Estimates, from a fitted model

# ML-estimated electrical resistivity [μΩ cm]; ML-estimated Young's modulus [GPa]
MoCuPO | 101 181
DyPt3Si | 85 187
Ge4Pt | 64 132
Al2Mo3O | 148 249
Ba7H2Re2 | 214 21.9
Mn0.612Fe0.408Ni0.11AsW0.87 | 337 199
Cu3S4 | 152 59
Sb3V2 | 167 107
CrBi2 | 145 54
YCu2Al | 29.0 100
CrPtP | 275 162
Ce9Mg38 | 49.3 51
CuCo2Se4 | 272 81
Zr0.93V0.07B2 | 13.9 505
ZrTi3 | 58 104
Co4W | 49.6 298
Tb0.7Nd0.3Se (Fm-3m) | 55 85
Hf4Pd2O | 282 138
Sn7Os3 | 77 115
LaRhIn | 71 82
tetragonal Ni2NdP2 (I4/mmm, No. 139) | 44.5 202
LaNiN | 130 131
NaOs2O6 | 262 187
GdAl0.66Si1.34 | 73 130